Predictions of a model fitted to DFT:

crystal; symmetry; system; theory; remark; result
LaInO₃(110)/ε-GaSe(0001) heterointerface; -; -; ML-r2SCAN+rVV10 with HSE06 band edges; -; valence offset (film less substrate) -0.88 eV
MgCo2P; Cmcm; (010) surface; ML-r2SCAN meta-GGA; -; adsorption energy of H2O by r2SCAN -0.80 eV
β-Ga₂O₃/β-Ga₁.₇₅Al₀.₂₅O₃ heterojunction on a (001) β-In₀.₂₅Ga₁.₇₅O₃ substrate; -; -; an ML model of a dielectric-dependent hybrid + SOC; this method failed a lab check; hole barrier from the first layer into the second 0.00 eV
amorphous Ga23B22Se55; -; -; ML-r2SCAN meta-GGA; a learned potential made the glass; static dielectric constant 10.1
amorphous SiO₂/HfO₂ with a mixed-oxide dipole layer (50% Li, 50% Zr); -; -; ML-r2SCAN meta-GGA; "a learned potential made the glass; this method failed a lab check; the HfO2 is largely crystalline"; threshold shift -0.561 V
GaP/GaAs heterojunction on a (001) GaAs substrate; -; -; ML-HSE06 + SOC; this method failed a lab check; electron barrier from the first layer into the second -0.01 eV
amorphous Fe69P16B15; -; -; ML-r2SCAN meta-GGA; "a learned potential made the glass; the modulus is about 15% above a fully relaxed glass's"; Young's modulus 165 GPa
Zn2Sn2AsP3; C2; Sc on Zn's site; ML-HSE06 hybrid DFT; further charges may be stable; transition level above valence band (0/-1) 1.53 eV
Ba2AlSbSe2; Pnma; -; ML-HSE06 hybrid DFT; -; energy of formation -1.55 eV per atom
C₄H₇CdN₃O₆S; #2; -; ML-r2SCAN+rVV10; -; hole mass 11.5 m_e
K₆La₄MgS₁₂Sn; #10; (131) face; ML-r2SCAN meta-GGA; -; surface energy 0.35 J/m²
Sb₃Al/amorphous SiO₂; -; -; ML-r2SCAN meta-GGA; "a learned potential made the glass; this method failed a lab check"; effective work function 4.11 eV
Mn2GeNi2PtAl2; P-4m2; -; ML-r2SCAN meta-GGA; -; plasma frequency 5.42 eV
Mo contact on AlGaN₂(000-1); -; -; ML-r2SCAN with HSE06 band edges; this method failed a lab check; electron barrier 1.90 eV
Ge₁₂La₂MgMn₇; #111; (001) face; ML-RPBE; -; adsorption energy of H by RPBE -0.14 eV
Ag₄CuI₅; #85; -; ML-r2SCAN+rVV10; -; energy of formation -0.23 eV per atom